Approximate values: calculated results with some random noise added.

We report the approximate HSE06 hybrid DFT binding energy for E_F at the VBM (positive = bound) for the N_S–C_S center in 2H-molybdenum(IV) sulfide as 1.13 eV.
We report the approximate PBE0 binding energy for (Cu_Zn–N_O)⁰ from Cu_Zn⁰ + N_O⁰ (positive = bound) for the N_O–Cu_Zn center in wurtzite zinc(II) oxide (P6₃mc, No. 186) as 0.37 eV.
In this work, the triple acceptor level (2-/3-) above E_v for a vacancy of Si next to interstitial H in Si2N2O (Cmc21) (remark: v_Si–H_i(-3) may not be converged) at the approximate PBE0 level is 3.75 eV.
The value we adopt for the approximate r2SCAN+rVV10 with HSE06 band edges conduction band offset (GaS relative to Mo₀.₇₅W₀.₂₅S₂) of a bilayer with GaS on top of Mo₀.₇₅W₀.₂₅S₂ is 0.34 eV.
Applied to Zr2Cu on Ge(110) (remark: this method failed its lab check), approximate r2SCAN with HSE06 band edges gives the E_c − E_F at the interface as about 0.7 eV.
Estimated E_mig for 3D diffusion for Ni migration by the interstitial mechanism in ZnS (F-43m, zinc-blende, charge 0) (approximate HSE06 hybrid DFT): about 1.02 eV.
The value we adopt for the approximate HSE06 hybrid DFT interfacial segregation energy (Ge bulk reference) of In in place of Ge at the interface of GaAs on Ge(110) (1.46×10¹⁴ per cm²) is -0.21 eV.
Result for zinc sitting on aluminum or gallium sites where the AlN layer meets the underlying GaN(0001) (2.85 × 10¹⁴ atoms per square centimeter), approximate r2SCAN meta-GGA level, energy to transfer the dopant from the AlN interior to the interface: about -0.3 eV.
If approximate HSE06 hybrid DFT is used for Mg on Hf's site next to Ta on Hf's site in monoclinic HfO2 (P21/c), the resulting triple acceptor level (2-/3-) below E_c is 0.10 eV.
The value we adopt for the approximate r2SCAN meta-GGA energy to transfer the dopant from the Si₀.₇₅Ge₀.₂₅ interior to the interface of C in place of Ge or Si at the interface of Si0.75Ge0.25 on Si(110) (0.6×10¹⁴ per cm²) (remark: the alloy is an ordered stand-in) is -0.08 eV.
Method: approximate HSE06 hybrid DFT; property: highest solute-jump saddle-point energy E_sp; structure: diffusion of silicon-site gallium via silicon vacancies in diamond-cubic elemental silicon (Fd3̄m, No. 227, charge state 0, unpaired electrons: 1); value: 0.08 eV.
The approximate HSE06 hybrid DFT data give the E_mig for 3D diffusion for phosphorus hopping between interstitial positions in zinc-blende aluminium arsenide (F4̄3m, No. 216, charge state -1) as about 0.77 eV.
Q: What is the approximate HSE06 + SOC conduction band offset (Al₀.₆₈₇₅Ga₀.₃₁₂₅As₀.₁₂₅P₀.₈₇₅ relative to AlAs₀.₀₆₂₅P₀.₉₃₇₅) for AlAs0.0625P0.9375/Al0.6875Ga0.3125As0.125P0.875 on GaP(110)? A: 0.07 eV.
Q: What is the approximate r2SCAN+rVV10 with HSE06 band edges conduction band offset (SrO relative to BaTiO₃) for SrO(100)/tetragonal BaTiO₃(100)? A: 2.28 eV.
If approximate HSE06 hybrid DFT is used for the Hᵢ–Zn_Ga center in β-gallia, the resulting donor level (1+/0) above E_v is about 0.43 eV.
